amorphous Fe49P33B18 was studied in ML-DFT-r2SCAN (remark: a learned potential made the glass), where its density equals 5.91 g/cm³.

The (001) facet of Hg6SiSb (space group #129) was studied in ML-r2SCAN+rVV10, where its surface energy equals 0.40 J m-2.

SrKTeF (space group P4/nmm) was studied in ML-DFT-r2SCAN, where its mean linear CTE at 300 K equals 22.9 ppm/K.

MnPt9Ge2 (space group P4/mmm) was studied in ML-DFT-r2SCAN, where its ω_p equals 3.09 eV.

a Cr3Si/GaN(10-10) stack was studied in ML-DFT-r2SCAN, where its specific interfacial energy equals 2.59 J m-2.

Within ML-DFT-r2SCAN, ScCu2Ga on Si(001), with segregated Te is found to have a specific interfacial energy of 0.45 J m-2.

the β-Ga1.75Al0.25O3/β-Al0.25In0.5Ga1.25O3 heterojunction on β-Al0.25In0.25Ga1.5O3(−201) was studied in an ML model of a dielectric-dependent hybrid+SOC (remark: this method failed a lab check), where its ΔE_c (β-Al0.25In0.5Ga1.25O3 relative to β-Al0.25Ga1.75O3) equals -0.12 eV.

Within ML-r2SCAN+rVV10, Li4Zn2Si2Pb3Se12 (space group #31) is found to have an enthalpy of formation of -0.83 eV per atom.

Within ML-DFT-r2SCAN, BiLa2O4 (space group #36) is found to have a bulk elastic modulus of 84 GPa.

Within ML-r2SCAN+rVV10 with HSE06 band edges, the Re(0001)/1L GaTe contact (remark: this method failed a lab check) is found to have a Schottky barrier Φ_n of 0.56 eV.

Y15Sb6As7 (space group #143) was studied in ML-DFT-r2SCAN, where its enthalpy of formation equals -1.48 eV per atom.

Ba5Y6B3N10 (space group #229) was studied in ML-DFT-r2SCAN, where its ω_p equals 2.16 eV.

The (001) facet of Sc(OH)2Cl (space group #11) (from the bulk band edges) was studied in ML-r2SCAN+rVV10, where its IP equals 7.85 eV.

Ba3Ti2O7 (space group #36) was studied in ML-DFT-PBEsol, where its shear modulus G equals 50 GPa.

Within ML-DFT-r2SCAN, TiVRhIn (space group #216) is found to have a shear modulus G of 74 GPa.

InCoAs (space group #187) was studied in ML-DFT-r2SCAN, where its shear modulus G equals 35.9 GPa.

Mg4NbAl2SbN8 (space group #38) was studied in ML-DFT-r2SCAN, where its isotropic average of the lattice thermal conductivity tensor at 300 K without isotopic disorder (phonon Boltzmann equation, r2SCAN meta-GGA) equals 48 W m-1 K-1.

Within ML-DFT-HSE06, CoTe2Cl (space group #44) is found to have a predicted E_g of 0.00 eV.

the TiN(100)/1L α-In2Se3 (tetrahedral In down) contact was studied in ML-r2SCAN+rVV10, where its unrelaxed separation energy per unit area equals 0.57 J m-2.

Ru2B3(10-10) grown on MgNb2O6(010) was studied in ML-r2SCAN+rVV10 (remark: this method failed a lab check), where its work per unit area to separate the interface into two free surfaces equals 1.61 J m-2.

Within ML-HSE06+SOC, Hg0.3125Mg0.6875Se0.125Te0.875/CdS0.1875Te0.8125 on CdSe0.3125Te0.6875(001) (remark: this method failed a lab check) is found to have a ΔE_c (CdS0.1875Te0.8125 relative to Hg0.3125Mg0.6875Se0.125Te0.875) of -0.25 eV.

The (10-1) facet of triphosphorus pentanitride (space group #14) was studied in ML-DFT-r2SCAN, where its IP equals 6.77 eV.

Within ML-DFT-r2SCAN, Fe and Zr on each other's sites in ZrFe2Si4 (space group I4/mmm) (charge: 0) is found to have an antisite pair formation energy (nearby sites) of 4.09 eV.

Within ML-DFT-r2SCAN, the (100) surface of Mn3AlAs3 (space group P21/m) is found to have a DFT-r2SCAN OOH adsorption energy of 2.97 eV.

a-Ca0.18Si0.16N0.52Te0.14 was studied in ML-r2SCAN+rVV10 (remark: a learned potential made the glass), where its formation energy E_f equals -1.10 eV per atom.

hexagonal BN(0001) grown on polar orthorhombic ZrO2(100) was studied in ML-r2SCAN+rVV10 (remark: this method failed a lab check), where its work per unit area to separate the interface into two free surfaces equals 0.42 J m-2.

Within ML-r2SCAN and r2SCAN+rVV10, ScIrW6Se4S11 (space group #4) is found to have an ε_∞ of 10.9.

Within ML-DFT-r2SCAN, YSc2Si2 (space group #129) is found to have an enthalpy of formation of -0.76 eV per atom.

The (010) facet of UW7Sb16O48 (space group #1) was studied in ML-DFT-r2SCAN, where its IP equals 5.90 eV.

CaRh6Si3As (space group #187) was studied in ML-DFT-r2SCAN, where its shear modulus G equals 89 GPa.

The (01-12) facet of Zr7Sc3V14Co21Sn (space group #164) was studied in ML-RPBE, where its DFT (RPBE) adsorption energy for O* equals -2.56 eV.

YNi2(110) on top of Rb2S(111), fit 2 was studied in ML-r2SCAN+rVV10 with HSE06 band edges (remark: this method failed a lab check), where its Schottky barrier Φ_n equals -0.01 eV.